Compound & Space group & Case & Functional & Remark & Result \\
\hline
AuPt on amorphous Al2O3 with 4.5 O/nm² between them & - & - & ML-r²SCAN & a learned potential made the glass & unrelaxed work of separation 1.89 J/m² \\
zircon-type ErPO4 & - & zirconium substitutional on erbium (ZrEr) & ML-HSE06 & further charges may be stable; 4f levels left out & transition level above valence band (+1/0) 5.20 eV \\
Ba3ScCrO6 & R-3c & - & ML-r²SCAN+U and HSE06 & - & electronic permittivity 4.08 \\
AuGeAs & C2, No. 5 & chromium substitutional on arsenic (CrAs) & ML-DD-RSH-CAM & further charges may be stable & transition level above valence band (+1/0) 0.01 eV \\
Sr3CrSbO7 & I4mm, No. 107 & (105) surface plane & ML-r²SCAN+U & - & surface energy 1.23 J/m2 \\
Ta5B6 contact to SiGe(110) & - & - & ML-r²SCAN & - & interface energy 1.52 J/m² \\
Ta3V7Si6 & Fdd2, No. 43 & - & ML-r²SCAN & - & phonon-limited resistivity at 300 K 88 μΩ cm \\
K2CaMnF8 & Pmn21, No. 31 & - & ML-r²SCAN+U & - & mean electron effective mass 11.9 m_e \\
F-43m BN(110) on Fm-3m Be2C(111) & - & - & ML-r²SCAN+rVV10 with HSE06 band edges & - & valence offset (film less substrate) -3.58 eV \\
Sr3As & R-3m, No. 166 & - & ML-r²SCAN+rVV10 & - & estimated band gap 0.00 eV \\
Ga0.625Al0.375As/Al0.625In0.375P heterojunction, strained to GaAs (001) & - & - & ML-HSE06+SOC & this method failed a lab check & electron barrier from the first layer into the second -0.28 eV \\
La12Cu3Sb3As2S4 & P-6m2 & (10-10) surface & ML-r²SCAN+rVV10 & - & work function 3.34 eV \\
TiBe5Ni2Rh4 & I-4m2, No. 119 & (001) surface plane & ML-r²SCAN & - & surface energy 2.37 J/m2 \\
Pm-3m YMg(100) on Fm-3m TiN(100) & - & - & ML-r²SCAN+rVV10 & this method failed a lab check & work of separation 1.92 J/m² \\
In2HfBr5Cl & I4mm, No. 107 & absolute temperature 300 K & ML-r²SCAN+rVV10 & - & isotopically pure lattice thermal conductivity 0.322 W/(m K) \\
RaAc11Sb4Te8 & P4/mmm & - & ML-r²SCAN+rVV10 & - & estimated band gap 0.00 eV \\
C15H14BrN3O4 & P21, No. 4 & absolute temperature 300 K & ML-r²SCAN+U & - & isotopically pure lattice thermal conductivity 1.18 W/(m K) \\
melt-quenched amorphous (B2O3)0.51(P2O5)0.49 & - & - & ML-r²SCAN & a learned potential made the glass & static dielectric constant 4.39 \\
ScSiNbO6 & P42nm, No. 102 & - & ML-r²SCAN & - & mean electron effective mass 1.67 m_e \\
Fe8Bi3 & R-3m, No. 166 & - & ML-PBEsol+SOC & - & phonon-limited resistivity at 300 K 44.1 μΩ cm \\
α-FeSi2 contact to ZnO(000-1) & - & - & ML-r²SCAN & - & interface energy -2.12 J/m² \\
CsKLi5Ag5S6 & P-62c, No. 190 & - & ML-r²SCAN+rVV10 & - & mean electron effective mass 0.33 m_e \\
Ba2Ag & I4/mmm, No. 139 & - & ML-PBEsol & - & bulk modulus 16.2 GPa \\
SiS2 & P-3m1, No. 164 & nitrogen substitutional on sulfur (NS), in the growth environment that most promotes this defect & ML-r²SCAN+rVV10 with HSE06 band edges & further charges may be stable & formation energy with Fermi level in mid gap 2.46 eV \\
SrPd2As & Pnma & - & ML-r²SCAN & - & plasma frequency 2.19 eV \\
Cs2SiS3 & Cc & - & ML-r²SCAN+rVV10 & - & bulk modulus 18.2 GPa \\
Ag(111) on top of La2SiO5(100) (X1 oxyorthosilicate structure) & - & - & ML-r²SCAN+rVV10 with HSE06 band edges & - & electron barrier 3.06 eV \\
Al3Si & P21/m, No. 11 & Si_Al–Al_Si double antisite, charge: 0 & ML-r²SCAN & - & energy to exchange two nearby atoms 0.43 eV \\
C13H12O2 & P-1, No. 2 & - & ML-r²SCAN+rVV10 & - & mean electron effective mass 6.2 m_e \\
CsCu3Zr4O12 & Im-3 & (100) surface & an ML model of the study of adsorption in HSE06+D4 (starting from r²SCAN's structures) & - & adsorption energy of O by HSE06+D4 2.72 eV \\
La2Zr2O7 & C2/m, No. 12 & zirconium-on-lanthanum antisite (ZrLa), in the growth environment that most promotes this defect & ML-r²SCAN with HSE06 band edges & further charges may be stable & formation energy with Fermi level in mid gap -0.95 eV \\
In0.1875Al0.375Ga0.4375As/AlAs on GaSb(001) & - & - & ML-HSE06+SOC & this method failed a lab check & electron barrier from the first layer into the second 0.24 eV \\